# Estimates from a network trained on simulations (not first-principles results)

formula	symmetry	theory	total (electronic + ionic) dielectric constant
AcHfNbO6	P21/c	ML-PBE0	22.0
SrCaCdSb$_{2}$	Cmc2$_{1}$	ML-r2SCAN and r2SCAN+rVV10	17.7
CaMg$_{14}$ZnO$_{16}$	P4/mmm	ML-r2SCAN meta-GGA	11.7
CuCoF$_{3}$	R$\bar{3}$c	ML-r2SCAN+U and HSE06	8.5
Lu$_{6}$In$_{5}$BO$_{18}$	Cm	ML-r2SCANh	12.5
RaLaAl$_{3}$O$_{7}$	P2$_{1}$	ML-r2SCAN meta-GGA	11.4
Ba3NiTa2O9	P-3m1	ML-r2SCAN+U and HSE06	27.1
Ba$_{2}$RhF$_{8}$	C2/m	ML-r2SCAN and HSE06	7.1
RbPNbO$_{6}$	P$\bar{1}$	ML-r2SCANh	9.8
KSbTeSe	P2$_{1}$/m	ML-r2SCANh	38.6
SrGa$_{4}$O$_{7}$	C2/c	ML-r2SCAN meta-GGA	9.2
Ca$_{2}$TiMn$_{2}$Ge$_{3}$O$_{12}$	Cc	ML-r2SCAN+U, with HSE06's ε∞	16.4